Estimates, from a fitted model

ML-estimated Debye temperature [K]
TbNi2B2N 460
EuGe0.33Pd2Si1.67 (I4/mmm, no. 139) 261
C6Pt 514
BaP2C2 245
Sr2V2Fe3O15 352
K3Zn2SbO6 377
GdAs6Rh6 324
SiNi0.18Pd2.82 319
LaSi3 (Pm-3m) 394
InTe2F 168
Pt4Sb9.44Sn2.56 222
NaRu2As2 265
AgCa0.81Ni0.19O2 (R-3m, no. 166) 310
CeCrSn3 192
VRb4C4O6F 249
LuAgPt4 245
TaBeSi 497
TaFe0.369Mn0.861Te3 164
HfRu2 311
YPd1.8Ag0.2Sn (Fm-3m) 216
Ba2Sr(OH)6 294
SrSi2Ru2 338
MgGaAg2Au2 207
ZnMg 347
Ba9Tb2Zn3P7 218
Ca2.91Gd1.09Bi3 189
NdTa13 243
Rb0.42Na0.18CoO2 303
LuSi3 405
LaAl3Pd1.2Ni0.8 382
EuNi6AgBiSb2 225
Ni3Li2V2Cl4O7 360